amorphous Sb16Si11S73
functional: ML-HSE06 hybrid DFT
remark: a learned potential made the glass
predicted band gap excluding tail states: 2.52 eV

Al₀.₅₆Si₀.₄₄O₁.₄₀₅N₀.₂₁ glass
functional: ML-r2SCAN meta-GGA
remark: a learned potential made the glass
predicted bandgap with tail states: 3.73 eV

Ge₂₀Si₁₂S₆₈ glass (at.%)
functional: ML-r²SCAN+D3
remark: a learned potential made the glass
predicted band gap excluding tail states: 2.50 eV

Ge₁₀Sb₈Te₇₀Se₁₂ glass (at.%)
functional: ML-HSE06 hybrid DFT
remark: a learned potential made the glass
predicted band gap excluding tail states: 1.27 eV

Si₀.₆₆Ta₀.₃₄O₁.₁₀₈N₀.₇₀₈ glass
functional: ML-HSE06 hybrid DFT
remark: a learned potential made the glass
predicted bandgap with tail states: 3.23 eV

Si₀.₄₁Ta₀.₃₃La₀.₂₆O₁.₀₁₈N₀.₆₇₈ glass
functional: ML-r2SCAN meta-GGA
remark: a learned potential made the glass
predicted bandgap with tail states: 2.75 eV

amorphous La75S19Sr6 oxide
functional: ML-r2SCAN meta-GGA
remark: a learned potential made the glass
predicted bandgap with tail states: 3.87 eV

Y₀.₅₂Si₀.₂₅La₀.₂₃O₀.₉₁₇N₀.₄₇₂ glass
functional: ML-r2SCAN meta-GGA
remark: a learned potential made the glass
predicted bandgap with tail states: 2.93 eV

amorphous As9Ga16Si11Se45Te19
functional: ML-r²SCAN+D3
remark: a learned potential made the glass
predicted band gap excluding tail states: 1.51 eV

amorphous As50Ga21Te19Se10
functional: ML-r²SCAN+D3
remark: a learned potential made the glass
predicted band gap excluding tail states: 1.34 eV

amorphous Y40Al31Si29 oxide
functional: ML-HSE06 hybrid DFT
remark: a learned potential made the glass
predicted bandgap with tail states: 5.54 eV

TaO₁.₄₆₆N₀.₆₉ glass
functional: ML-r2SCAN meta-GGA
remark: a learned potential made the glass
predicted bandgap with tail states: 2.49 eV

Si16.9La15.4Ti3.6O64.1 glass
functional: ML-HSE06 hybrid DFT
remark: a learned potential made the glass
predicted bandgap with tail states: 5.01 eV

amorphous Si53Al38Ti9 oxynitride with 7% N
functional: ML-HSE06 hybrid DFT
remark: a learned potential made the glass
predicted bandgap with tail states: 3.87 eV

amorphous Ge67Ti24Ta9 oxynitride with 36% N
functional: ML-HSE06 hybrid DFT
remark: a learned potential made the glass
predicted bandgap with tail states: 3.13 eV

(SiO₂)₀.₉₃(Al₂O₃)₀.₀₇ glass
functional: ML-HSE06 hybrid DFT
remark: a learned potential made the glass
predicted bandgap with tail states: 6.21 eV

Si26Mg15.9O38.3N19.7 glass
functional: ML-r2SCAN meta-GGA
remark: a learned potential made the glass
predicted bandgap with tail states: 3.34 eV

Ge₃₄Si₁₈Te₆Se₄₂ glass (at.%)
functional: ML-HSE06 hybrid DFT
remark: a learned potential made the glass
predicted band gap excluding tail states: 1.85 eV

Si₀.₉₆Ta₀.₀₄O₁.₀₁N₀.₆₇₃ glass
functional: ML-r2SCAN meta-GGA
remark: a learned potential made the glass
predicted bandgap with tail states: 2.72 eV

Y₀.₅₁Si₀.₄₄Al₀.₀₅O₁.₃₆N₀.₂₄ glass
functional: ML-HSE06 hybrid DFT
remark: a learned potential made the glass
predicted bandgap with tail states: 4.70 eV

Si₀.₄₉Sc₀.₄₁Ta₀.₁O₁.₆₅₈N₀.₁₂₅ glass
functional: ML-r2SCAN meta-GGA
remark: a learned potential made the glass
predicted bandgap with tail states: 3.63 eV

Sr₀.₄₈Si₀.₃₃Y₀.₁₉O₁.₃N₀.₀₈₃ glass
functional: ML-HSE06 hybrid DFT
remark: a learned potential made the glass
predicted bandgap with tail states: 4.37 eV

amorphous S oxynitride with 32% N
functional: ML-r2SCAN meta-GGA
remark: a learned potential made the glass
predicted bandgap with tail states: 2.92 eV

Si₉As₂₈Se₆₃ glass (at.%)
functional: ML-r²SCAN+D3
remark: a learned potential made the glass
predicted band gap excluding tail states: 1.87 eV